Task: estimate the ML-r2SCAN result for V6Ge5Mo4Se10S15 (Cm) (temperature: 300).
Answer: direction-averaged phonon thermal conductivity of the isotopically pure crystal at 300 K from the Boltzmann transport equation with r2SCAN 20.5 W/mK

Task: estimate the ML-r2SCAN result for yttrium oxyselenide (Y₂O₂Se) (P6₃/mmc, no. 194) (at 300 K).
Answer: isotopically pure lattice thermal conductivity 15.2 W/mK

Task: estimate the ML-r2SCAN+rVV10 result for Zn₂PI (Pna2₁, no. 33) (temperature: 300).
Answer: direction-averaged phonon thermal conductivity of the isotopically pure crystal at 300 K from the Boltzmann transport equation with r2SCAN 0.87 W/mK

Q: What does ML-r2SCAN give for RaHfV₂O₈ (C2/c, no. 15) (at 300 K)?
A: The isotopically pure lattice thermal conductivity is 1.47 W/mK.

Q: What does ML-r2SCAN give for Ca₂ZnAsN (P2₁/m, no. 11) (temperature: 300)?
A: The direction-averaged phonon thermal conductivity of the isotopically pure crystal at 300 K from the Boltzmann transport equation with r2SCAN is 4.2 W/mK.

Task: estimate the ML-r2SCAN+rVV10 result for KMgBi (P63/mmc).
Answer: direction-averaged phonon thermal conductivity of the isotopically pure crystal at 300 K from the Boltzmann transport equation with r2SCAN 2.46 W/mK

Task: estimate the ML-r2SCAN+rVV10 result for SrLi₄ZnF₈ (Pbam, no. 55).
Answer: direction-averaged phonon thermal conductivity of the isotopically pure crystal at 300 K from the Boltzmann transport equation with r2SCAN 2.09 W/mK

Task: estimate the ML-r2SCAN result for calcium thioaluminate (CaAl₂S₄) (Pnma, no. 62) (at 300 K).
Answer: isotopically pure lattice thermal conductivity 4.1 W/mK

Q: What does ML-r2SCAN give for Pb₅Tc₂O₁₂ (Cmcm, no. 63) (at 300 K)?
A: The isotopically pure lattice thermal conductivity is 0.84 W/mK.

Q: What does ML-r2SCAN give for Cs4ZnSnSb2Se2 (Pccm) (temperature: 300)?
A: The direction-averaged phonon thermal conductivity of the isotopically pure crystal at 300 K from the Boltzmann transport equation with r2SCAN is 0.52 W/mK.

Q: What does ML-r2SCAN+U give for ReNiGe₂MoO₈ (R3, no. 146) (at 300 K)?
A: The isotopically pure lattice thermal conductivity is 7.0 W/mK.

Task: estimate the ML-r2SCAN+rVV10 result for La3Y3Bi2S12 (Fmm2) (at 300 K).
Answer: isotopically pure lattice thermal conductivity 1.53 W/mK

Task: estimate the ML-r2SCAN result for Ag₂MgSiSe₄ (I4̄, no. 82).
Answer: direction-averaged phonon thermal conductivity of the isotopically pure crystal at 300 K from the Boltzmann transport equation with r2SCAN 0.48 W/mK

Task: estimate the ML-r2SCAN result for Ca₂LaTaO₆ (R3, no. 146) (at 300 K).
Answer: isotopically pure lattice thermal conductivity 3.6 W/mK

Task: estimate the ML-r2SCAN+rVV10 result for BeGa₂SiN₄ (I4̄2m, no. 121).
Answer: direction-averaged phonon thermal conductivity of the isotopically pure crystal at 300 K from the Boltzmann transport equation with r2SCAN 93 W/mK

Q: What does ML-r2SCAN+rVV10 give for Nd₇CdTeBr₁₄ (P1̄, no. 2) (at 300 K)?
A: The isotopically pure lattice thermal conductivity is 0.70 W/mK.

Task: estimate the ML-r2SCAN result for K2Nd2NiO7 (R-3c) (at 300 K).
Answer: isotopically pure lattice thermal conductivity 2.60 W/mK

Task: estimate the ML-r2SCAN+U result for LiY2FeO6 (R-3) (at 300 K).
Answer: isotopically pure lattice thermal conductivity 2.46 W/mK

Task: estimate the ML-r2SCAN result for Ba₃Hf₂O₅S₂ (I4/mmm, no. 139) (at 300 K).
Answer: isotopically pure lattice thermal conductivity 4.8 W/mK

Q: What does ML-r2SCAN+rVV10 give for zinc diarsenide (ZnAs₂) (P4̄m2, no. 115) (temperature: 300)?
A: The direction-averaged phonon thermal conductivity of the isotopically pure crystal at 300 K from the Boltzmann transport equation with r2SCAN is 13.6 W/mK.

Task: estimate the ML-r2SCAN+rVV10 result for Ca₈TiZn₂Sb₇O₂₂ (P1̄, no. 2) (at 300 K).
Answer: isotopically pure lattice thermal conductivity 2.38 W/mK

Q: What does ML-r2SCAN give for Zn2CdI6 (P4bm) (temperature: 300)?
A: The direction-averaged phonon thermal conductivity of the isotopically pure crystal at 300 K from the Boltzmann transport equation with r2SCAN is 0.278 W/mK.

Q: What does ML-r2SCAN give for TlBiTe₃ (P1, no. 1) (temperature: 300)?
A: The direction-averaged phonon thermal conductivity of the isotopically pure crystal at 300 K from the Boltzmann transport equation with r2SCAN is 0.35 W/mK.

Task: estimate the ML-r2SCAN result for Ba2Sr3Ca4Mg3F24 (R3m) (at 300 K).
Answer: isotopically pure lattice thermal conductivity 1.40 W/mK

Q: What does ML-r2SCAN give for PbF3 (Cmme)?
A: The direction-averaged phonon thermal conductivity of the isotopically pure crystal at 300 K from the Boltzmann transport equation with r2SCAN is 1.23 W/mK.

Q: What does ML-r2SCAN give for bismuth sulphide (Bi₂S₃) (Cc, no. 9) (at 300 K)?
A: The isotopically pure lattice thermal conductivity is 0.81 W/mK.

Task: estimate the ML-r2SCAN+rVV10 result for Tb₃Si₂S₈I (C2/c, no. 15) (at 300 K).
Answer: isotopically pure lattice thermal conductivity 0.81 W/mK

Task: estimate the ML-r2SCAN+rVV10 result for RhSiTe3 (P-31m).
Answer: direction-averaged phonon thermal conductivity of the isotopically pure crystal at 300 K from the Boltzmann transport equation with r2SCAN 14.7 W/mK

Q: What does ML-r2SCAN give for CeHfTi₆Te₃O₂₂ (I4₁/amd, no. 141) (temperature: 300)?
A: The direction-averaged phonon thermal conductivity of the isotopically pure crystal at 300 K from the Boltzmann transport equation with r2SCAN is 2.78 W/mK.

Q: What does ML-r2SCAN+rVV10 give for LiSbSe₂ (Fd3̄m, no. 227) (temperature: 300)?
A: The direction-averaged phonon thermal conductivity of the isotopically pure crystal at 300 K from the Boltzmann transport equation with r2SCAN is 1.02 W/mK.

Task: estimate the ML-r2SCAN result for Rb₄Zr₂TiC₆O₂₀ (P6₃/m, no. 176) (temperature: 300).
Answer: direction-averaged phonon thermal conductivity of the isotopically pure crystal at 300 K from the Boltzmann transport equation with r2SCAN 0.79 W/mK

Task: estimate the ML-r2SCAN+rVV10 result for Y₄CoSc₃W₄O₂₄ (P1, no. 1) (at 300 K).
Answer: isotopically pure lattice thermal conductivity 4.1 W/mK